Estimated by a model fitted to DFT

[ML-estimated r²SCAN+rVV10] A15 Nb3Au(100)/hcp Lu(0001): work of separation = 3.52 J/m²
[ML-estimated r²SCAN+rVV10] fcc Rh(111)/orthorhombic TiSi(001): work of separation = 4.43 J/m²
[ML-estimated r²SCAN+rVV10] hexagonal Hf5Si3(10-10)/monoclinic La2Si2O7(011) (remark: this method failed a lab check: work of separation): work of separation = 1.67 J/m²
[ML-estimated r²SCAN+rVV10] hexagonal TaB2(10-12)/cubic ScPtSb(110) (remark: this method failed a lab check: work of separation): work of separation = 2.93 J/m²
[ML-estimated r²SCAN+rVV10] wurtz-kesterite Ag2ZnSiS4(010)/trigonal Er2O2Se(0001): work of separation = 0.78 J/m²
[ML-estimated r²SCAN+rVV10] I4/mmm TiGa3(001) on R-3m CdCN2(01-12) (remark: this method failed a lab check: work of separation): work of separation = 1.35 J/m²
[ML-estimated r²SCAN+rVV10] Fm-3m NaF(100) on I-42d CdGeAs2(110): work of separation = 0.22 J/m²
[ML-estimated r²SCAN+rVV10] fcc Ag(100)/hexagonal Hf5Al3N(10-10): work of separation = 2.57 J/m²
[ML-estimated r²SCAN+rVV10] C2/m Ni3Sn4(100) on P6/mmm YSi2(10-10): work of separation = 2.65 J/m²
[ML-estimated r²SCAN+rVV10] Pm-3m ZrRu(100) on Fm-3m TaC(100): work of separation = 5.22 J/m²
[ML-estimated r²SCAN+rVV10] trigonal Sb2Te(0001)/cubic CeO2(111) (remark: this method failed a lab check: work of separation): work of separation = 0.39 J/m²
[ML-estimated r²SCAN+rVV10] P6/mmm NbAu2(11-20) on Pnma SrHfO3(010) (remark: this method failed a lab check: work of separation): work of separation = 1.92 J/m²
[ML-estimated r²SCAN+rVV10] Pmn21 WTe2(001) on Pm-3m LaPb3(111): work of separation = 0.57 J/m²
[ML-estimated r²SCAN+rVV10] I-42d MgGeAs2(001) on I4/mmm Ba4As2O(001): work of separation = 1.12 J/m²
[ML-estimated r²SCAN+rVV10] cubic Nb3Ge(110)/fcc Au(111): work of separation = 3.78 J/m²
[ML-estimated r²SCAN+rVV10] Pt(111) on TaN(11−20) (ε-TaN structure) (remark: this method has passed no lab check, and failed one on pairs that react): work of separation = 2.22 J/m²
[ML-estimated r²SCAN+rVV10] tetragonal Mo3B2(110)/orthorhombic BaAg2(112): work of separation = 2.62 J/m²
[ML-estimated r²SCAN+rVV10] Rh(111) deposited on YTaO4(010) (remark: this method failed a lab check: a work of adhesion's change between two substrates): work of separation = 0.96 J/m²
[ML-estimated r²SCAN+rVV10] P63mc CdS(11-20) on P42/mnm RuIn3(001): work of separation = 1.4 J/m²
[ML-estimated r²SCAN+rVV10] P6222 TaGe2(0001) on Fm-3m Mg2Sn(111) (remark: this method failed a lab check: work of separation): work of separation = 1.7 J/m²
[ML-estimated r²SCAN+rVV10] hexagonal TaSi2(0001)/hexagonal Nb2GaC(0001): work of separation = 5.15 J/m²
[ML-estimated r²SCAN+rVV10] cubic PdCu3(100)/orthorhombic PtGeSe(010) (remark: this method failed a lab check: work of separation): work of separation = 1.93 J/m²
[ML-estimated r²SCAN+rVV10] Pt3Sn(111) on Si2N2O(010) (sinoite structure) (remark: this method failed its lab check): work of separation = 2.03 J/m²
[ML-estimated r²SCAN+rVV10] bcc Ta(110)/orthorhombic MoO3(100) (remark: this method failed a lab check: work of separation): work of separation = 3.9 J/m²
[ML-estimated r²SCAN+rVV10] Fm-3m Cu(100) on Im-3m Li(110): work of separation = 2.04 J/m²
[ML-estimated r²SCAN+rVV10] P4/nmm InBi(102) on P63mc AlN(11-20) (remark: this method failed a lab check: work of separation): work of separation = 0.74 J/m²
[ML-estimated r²SCAN+rVV10] hexagonal Hf2S(10-12)/tetragonal Ta2Ni(110): work of separation = 4.2 J/m²
[ML-estimated r²SCAN+rVV10] cubic CoSi2(110)/TiO2(101) [I41/amd] (remark: this method failed a lab check: work of separation): work of separation = 1.04 J/m²
[ML-estimated r²SCAN+rVV10] trigonal Li2ZrF6(10-10)/rhombohedral LiCoO2(0001): work of separation = 0.76 J/m²
[ML-estimated r²SCAN+rVV10] hexagonal Ta4AlC3(0001)/α-Mg3Sb2(0001) (remark: this method failed a lab check: work of separation): work of separation = 2.22 J/m²
[ML-estimated r²SCAN+rVV10] fcc Al(111)/orthorhombic Ir3Si4(100): work of separation = 2.52 J/m²
[ML-estimated r²SCAN+rVV10] Pm-3m SrMg(100) on I4/mmm Ba3In2O6(001) (remark: this method failed a lab check: work of separation): work of separation = 1.58 J/m²